Surrogate-model predictions

Q: What does surrogate HSE06 give for substitutional yttrium on the zirconium site adjacent to a chromium interstitial in monoclinic zirconia (P2₁/c)?
A: The E_b for Y_Zr′ + Crᵢ•• -> (Y_Zr-Crᵢ)• (positive if bound) is 0.64 eV.

Q: What does estimated HSE06 give for substitutional magnesium on the aluminum site adjacent to substitutional manganese on the aluminum site in wurtzite aluminum nitride?
A: The E_b for Fermi energy at the valence band edge (positive if bound) is 0.43 eV.